crystal  symmetry  theory  result
H₁₅C₈NO₃F₂  No. 19  ML-HSE06 with spin-orbit coupling where it matters, averaged at 300 K, over all directions  average hole effective mass (HSE06) 11.9 m₀
Cs₂AgLaCl₆  No. 225  ML-r2SCAN+rVV10  hole effective mass mp* 1.24 m₀
Cd2GeCl6  P-31m  ML-r2SCAN+rVV10  hole effective mass mp* 1.53 m₀
CsCuO2  Pmmm  ML-r2SCAN  hole effective mass mp* 2.02 m₀
Ba₂Sr₂LaYIn₂Te₁₀  No. 82  ML-r2SCAN+rVV10  hole effective mass mp* 0.64 m₀
C₁₃H₁₅FP₂O₂  No. 15  ML-r2SCAN+rVV10  hole effective mass mp* 9.5 m₀
Na₃USe₄  No. 65  ML-r2SCAN+rVV10  hole effective mass mp* 2.76 m₀
cubic double perovskite Ba₂BiSbO₆  -  ML-r2SCAN  hole effective mass mp* 0.64 m₀
InScTeO₆  No. 163  ML-r2SCAN  hole effective mass mp* 5.2 m₀
chromium(III) arsenite  No. 62  ML-r2SCAN+rVV10  hole effective mass mp* 2.03 m₀
La(SeO4)F  C2/m  ML-r2SCAN+rVV10  hole effective mass mp* 6.9 m₀
Li₁₄Ca₈Th₇ScCuS₃₁  No. 2  ML-r2SCAN  hole effective mass mp* 6.5 m₀
SrLi₂GeSe₄  No. 23  ML-r2SCAN+rVV10  hole effective mass mp* 0.74 m₀
GaNbO4  I41md  ML-r2SCAN+U  hole effective mass mp* 1.94 m₀
S14H11F6N2OP  P-1  ML-r2SCAN+rVV10  hole effective mass mp* 9.5 m₀
Zn₂PtF₈  No. 12  ML-r2SCAN  hole effective mass mp* 4.9 m₀